## LiGaTiGeO6 (R3)
ML-r²SCAN results
K_0: 179 GPa